About these data: all values are estimated by a machine-learned model of the named method and are neither calculated nor measured. Some random noise has been added.

[ML-predicted r2SCAN] The interfacial segregation energy (energy at the preferred interface site, taking the semiconductor interior as zero) for a single C interstitial at the plane of contact between Pt and Si(001) (remark: an idealized interface) is -2.0 eV.
For a system consisting of a substitutional Ga atom at the interface of Yb on Si(110) (remark: an idealized interface), the ML-predicted r2SCAN segregation energy (energy change on moving the dopant from inside the semiconductor to its most stable interface site) is -0.72 eV.
The table lists the ML-predicted r2SCAN segregation energy per dopant atom for an interface between TiAl3 and Si(001) containing As on the Si sublattice (remark: an idealized interface) as 0.0 eV.
Density functional theory with ML-predicted r2SCAN puts the segregation energy (negative when the best interface site is more stable than a site inside the semiconductor) for the Sc/Ge(111) interface with interstitial N (remark: an idealized interface) at -5.17 eV.
Estimated segregation energy (dopant energy at the best interface site minus that inside the semiconductor) for an extra Li atom between lattice sites at the SiGe(001) face beneath a layer of YAs (rock salt) (remark: an idealized interface) (ML-predicted r2SCAN): -0.5 eV.
In the ML-predicted r2SCAN description of the Mg-on-Si substitution at the boundary between Si(001) and a film of ZrGe (remark: an idealized interface), the segregation energy per dopant atom is -2.9 eV.
ML-predicted r2SCAN interface segregation energy (lowest-energy interface site minus semiconductor bulk site) for Be occupying one Ge site at the interface that Ge(001) forms with VSi2 (remark: an idealized interface): -0.3 eV.
According to ML-predicted r2SCAN, the bulk-to-interface transfer energy (dopant energy at the best interface site minus that in the semiconductor) for an extra O atom between lattice sites at the Si(001) face beneath a layer of ZrGe (remark: an idealized interface) equals about -0.9 eV.
[ML-predicted r2SCAN] The bulk-to-interface segregation energy for substitutional C at the junction of W and SiGe(110) (remark: an idealized interface) is about -1.1 eV.
With ML-predicted r2SCAN, the bulk-to-interface segregation energy for the C-on-Si substitution at the junction of Zr5Ge3 (Mn5Si3 type) and SiGe(001) (remark: an idealized interface) is -1.6 eV.
Estimated segregation energy (minimum dopant energy over interface sites minus its energy within the semiconductor) for C on a host lattice site placed at the Er (hcp)-on-Si(001) interface (remark: an idealized interface) (ML-predicted r2SCAN): -1.1 eV.
For one H atom in an interstitial position in the interfacial region of Hf3Si2/Si(111) (remark: an idealized interface), the dopant segregation energy (best interface site relative to the semiconductor interior, negative if the interface is preferred) at the ML-predicted r2SCAN level of theory is -1.7 eV.
